Machine-learning estimates, not calculations

At the estimated DFT-HSE06 level, As incorporated on the Mo sublattice adjacent to P incorporated on the S sublattice in 2H-molybdenum(IV) sulfide shows a binding energy (positive if they attract) (As_Mo(+1) + P_S(-1) → As_Mo–P_S(0)) of 1.02 eV.

At the ML-predicted DFT-HSE06 level, S incorporated on the O sublattice adjacent to Te incorporated on the O sublattice in alpha-aluminium oxide (R-3c) shows a binding energy (positive if they attract) (S_O(+2) + Te_O(+2) → S_O–Te_O(+4)) of 0.52 eV.